Approximate values from a learned model for real and hypothetical materials (not calculations)

cadmium molybdenum fluoride (Cd3MoF9) [Cc, no. 9] was studied in ML-r2SCAN+U, where its Ranganathan–Ostoja-Starzewski anisotropy index equals 0.88.

Within ML-DFT (r2SCAN), the Zr-Co-Al compound Zr2CoAl8 [P2/m, no. 10] is found to have a Ranganathan–Ostoja-Starzewski anisotropy index of 0.126.

the La-Al compound La3Al [P4/mmm, no. 123] was studied in ML-DFT (r2SCAN), where its Ranganathan–Ostoja-Starzewski anisotropy index equals 0.80.

Within ML-DFT (r2SCAN), Li2Ni(C2O4)2 [C2/c] is found to have a Ranganathan–Ostoja-Starzewski anisotropy index of 3.8.

Sr3GeO5 [I4/mcm, no. 140] was studied in ML-DFT (r2SCAN), where its Ranganathan–Ostoja-Starzewski anisotropy index equals 0.247.

barium yttrium selenide (Ba5YSe6) [C2/m, no. 12] was studied in ML-r2SCAN+rVV10, where its Ranganathan–Ostoja-Starzewski anisotropy index equals 1.40.

the Ca-Pd-In-Ag compound Ca3PdIn3Ag2 [P-62m, no. 189] was studied in ML-DFT (r2SCAN), where its Ranganathan–Ostoja-Starzewski anisotropy index equals 1.06.

Within ML-DFT (r2SCAN), the Sr-Dy-In compound SrDyIn [P63/mmc, no. 194] is found to have a Ranganathan–Ostoja-Starzewski anisotropy index of 0.204.

the Sc-V-Mo-Rh compound Sc9V6MoRh16 [Pm, no. 6] was studied in ML-DFT (r2SCAN), where its Ranganathan–Ostoja-Starzewski anisotropy index equals 0.30.

Within ML-DFT (r2SCAN), the Nb-Mn-Ru compound Nb5MnRu6 [Immm, no. 71] is found to have a Ranganathan–Ostoja-Starzewski anisotropy index of 0.127.

Within ML-DFT (r2SCAN), Sr2PdBN2 [Pmmm] is found to have a Ranganathan–Ostoja-Starzewski anisotropy index of 1.43.

Within ML-r2SCAN+rVV10, Te12H24Cl2CuMn2N4O8 [P-1] is found to have a Ranganathan–Ostoja-Starzewski anisotropy index of 1.66.